According to ML-r2SCAN+rVV10, the orthorhombic Al3Te3I (210) surface (Pnma) has a surface energy of 0.35 J/m². According to ML-DFT-r2SCAN, amorphous Te25.2Bi9.8O65 (remark: a learned potential made the glass) has a static dielectric constant of 24.2.